ML estimates for known or invented materials:

With ML-r2SCAN meta-GGA, we obtain for one aluminum and one manganese atom with their lattice sites swapped in cubic MnAl₃C₄ (P4̄3m, cubic) (charge: 0) a formation energy of a pair of neighbouring anti-site defects of 0.1 eV.
Calculations on one iridium and one calcium atom with their lattice sites swapped in orthorhombic Ca₃Ir (Pnma, orthorhombic) (charge: 0) with ML-r2SCAN meta-GGA yield a formation energy of a pair of neighbouring anti-site defects of 3.6 eV.
Calculations on one phosphorus and one neodymium atom with their lattice sites swapped in hexagonal neodymium phosphide (P6₃/mmc, hexagonal) (charge: 0) with ML-r2SCAN meta-GGA yield a formation energy of a pair of neighbouring anti-site defects of 7.6 eV.
Calculations on one phosphorus and one sulfur atom with their lattice sites swapped in rhombohedral PdPS₃ (R3̄, rhombohedral) (charge: 0) with ML-r²SCAN+rVV10 yield a formation energy of a pair of neighbouring anti-site defects of 3.2 eV.
Calculations on one calcium and one tantalum atom with their lattice sites swapped in monoclinic calcium pyrotantalate (C2/m, monoclinic) (charge: 0) with ML-r2SCAN meta-GGA yield a formation energy of a pair of neighbouring anti-site defects of 3.5 eV.
With ML-r²SCAN+rVV10, we obtain for one silver and one tellurium atom with their lattice sites swapped in orthorhombic AgZnInTe₃ (C222, orthorhombic) (charge: 0) a formation energy of a pair of neighbouring anti-site defects of 2.4 eV.
Calculations on one nickel and one strontium atom with their lattice sites swapped in monoclinic NiSr₃Al (P2₁/c, monoclinic) (charge: 0) with ML-r2SCAN meta-GGA yield a formation energy of a pair of neighbouring anti-site defects of 2.9 eV.
With ML-r²SCAN+rVV10, we obtain for one sulfur and one selenium atom with their lattice sites swapped in hexagonal ordered SnSe₁.₅S₀.₅ (P6̄m2, hexagonal) (charge: 0) a formation energy of a pair of neighbouring anti-site defects of 0.0 eV.
Calculations on Nb and Rh on each other's sites in TiNbMnRh (P4mm) (charge: 0) with ML-r2SCAN meta-GGA yield a formation energy of a pair of neighbouring anti-site defects of 0.9 eV.
Calculations on Ca and S on each other's sites in Ca3SO6 (P21/c) (charge: 0) with ML-r2SCAN meta-GGA yield a formation energy of a pair of neighbouring anti-site defects of 5.5 eV.
Calculations on one cobalt and one silicon atom with their lattice sites swapped in melilite Sr₂CoSi₂O₇ (charge: 0) with ML-r²SCAN+U yield a formation energy of a pair of neighbouring anti-site defects of 2.3 eV.
Calculations on one strontium and one zinc atom with their lattice sites swapped in monoclinic SrZn(SeO₃)₂ (P2₁/c, monoclinic) (charge: 0) with ML-r2SCAN meta-GGA yield a formation energy of a pair of neighbouring anti-site defects of 2.0 eV.
Calculations on one iron and one cerium atom with their lattice sites swapped in cubic CeFe₄P₁₂ (Im3̄, cubic) (charge: 0) with ML-r2SCAN meta-GGA yield a formation energy of a pair of neighbouring anti-site defects of 7.3 eV.
Calculations on one cobalt and one nickel atom with their lattice sites swapped in tetragonal CoNi₁₅Ge₄ (P4/mmm, tetragonal) (charge: 0) with ML-r2SCAN meta-GGA yield a formation energy of a pair of neighbouring anti-site defects of -0.1 eV.
Calculations on Np and Ir on each other's sites in NpIrSn (P-62m) (charge: 0) with ML-r2SCAN meta-GGA yield a formation energy of a pair of neighbouring anti-site defects of 3.1 eV.
Calculations on Ge and Sn on each other's sites in Mg2SnGeP4 (I-4) (charge: 0) with ML-r2SCAN meta-GGA yield a formation energy of a pair of neighbouring anti-site defects of 0.1 eV.